Estimated by a model fitted to DFT

ML-r2SCAN+rVV10 predicts that Cd(10-10)/ScS(100) has an interface separation energy of 0.81 J/m2. ML-r2SCAN+rVV10 gives IrO2(100)/Ta3B2(110) an interface separation energy of 5.78 J/m2. ML-r2SCAN+rVV10 predicts that FePd(101)/BeO(0001)A (remark: this method failed a lab check: work of separation) has an interface separation energy of 2.59 J/m2. ML-r2SCAN+rVV10 predicts that Te(10-10)/CuAlTe2(110) has an interface separation energy of 0.44 J/m2. ML-r2SCAN+rVV10 predicts that Ta2Se(001)/LaRu2(100) has an interface separation energy of 1.48 J/m2. ML-r2SCAN+rVV10 gives CuAl2(101)/VN(100) an interface separation energy of 1.58 J/m2. ML-r2SCAN+rVV10 gives Rh(100)/Ba3SnO(111) an interface separation energy of 2.85 J/m2. ML-r2SCAN+rVV10 gives NdS(100)/CuInSe2(110) (remark: this method failed a lab check: work of separation) an interface separation energy of 1.02 J/m2. ML-r2SCAN+rVV10 gives Zr3AlN(001)/BaAg2(011) an interface separation energy of 1.76 J/m2. ML-r2SCAN+rVV10 predicts that Ti5Al2C3(0001)/IrGe4(0001) has an interface separation energy of 4.14 J/m2. ML-r2SCAN+rVV10 gives Nb3Al2C(110)/AlInAs2(100) [zincblende (110)] (remark: this method failed a lab check: work of separation) an interface separation energy of 2.15 J/m2. ML-r2SCAN+rVV10 gives Y6WO12(01-12)/Ca3GeO(121) an interface separation energy of 1.41 J/m2. ML-r2SCAN+rVV10 predicts that Fm-3m AgBr(110) on Pmc21 AlInN2(100) [wurtzite (11-20)] has an interface separation energy of 1.05 J/m2. ML-r2SCAN+rVV10 gives W2C(111) covered by K(110) (remark: this method has passed no lab check, and failed one on pairs that react) a work of interfacial separation per unit area of 1.08 J/m2. ML-r2SCAN+rVV10 predicts that β-W(100)/SiO2(100) [P4_12_12] (remark: this method failed a lab check: work of separation) has an interface separation energy of 2.78 J/m2. ML-r2SCAN+rVV10 gives Imm2 Cu2GeTe3(010) on I-42d CdGeAs2(110) (remark: this method failed a lab check: work of separation) an interface separation energy of 1.02 J/m2. ML-r2SCAN+rVV10 predicts that CrSb(10-10)/CrB4(101) has an interface separation energy of 2.1 J/m2. ML-r2SCAN+rVV10 predicts that hexagonal GaN(11-20)/LaNbO4(010) has an interface separation energy of 1.73 J/m2. ML-r2SCAN+rVV10 gives Pd4Se(100)/ZrRh3(110) an interface separation energy of 4.17 J/m2. ML-r2SCAN+rVV10 gives ThNi2(0001)/YH2(111) an interface separation energy of 2.68 J/m2. ML-r2SCAN+rVV10 gives Sn(110)/PaIr3(100) an interface separation energy of 3.72 J/m2. ML-r2SCAN+rVV10 predicts that AgInSe2(101)/CeO2(110) has an interface separation energy of 0.54 J/m2. ML-r2SCAN+rVV10 predicts that Pmmn RuB2(100) on Im-3m Fe(110) has an interface separation energy of 4.24 J/m2. ML-r2SCAN+rVV10 gives Immm Nb3B4(001) on Pnma GaO2H(100) (remark: this method failed a lab check: work of separation) an interface separation energy of 1.95 J/m2. ML-r2SCAN+rVV10 gives Fm-3m TbAs(100) on P-421c Pd4Se(001) an interface separation energy of 2.43 J/m2. ML-r2SCAN+rVV10 predicts that HfRu(110)/perovskite CaSnO3(001) (remark: this method failed a lab check: work of separation) has an interface separation energy of 3.52 J/m2. ML-r2SCAN+rVV10 gives Nb3Si(110)/V5Si3(101) an interface separation energy of 4.88 J/m2. ML-r2SCAN+rVV10 gives In(101)/V(110) an interface separation energy of 2.8 J/m2. ML-r2SCAN+rVV10 gives BaNiO3(11-20)/BaTe(100) an interface separation energy of 0.75 J/m2. ML-r2SCAN+rVV10 gives Hf3Si2(100)/Co2B(211) an interface separation energy of 4.67 J/m2. ML-r2SCAN+rVV10 gives TaO2(100)/Ta2AlC(0001) an interface separation energy of 3.13 J/m2. ML-r2SCAN+rVV10 gives TiTe2(0001)/Zr5Ge3(10-10) an interface separation energy of 1.97 J/m2.